Rough figures, taken from calculations and perturbed at random

Within approximate HSE, the fluorine–lutetium complex (F_{O}–Lu_{Hf}) in baddeleyite-type HfO₂ is found to have a complex binding energy for F_{O}⁺ + Lu_{Hf}⁰ → (F_{O}-Lu_{Hf})⁺ (> 0 is attractive) of 0.48 eV.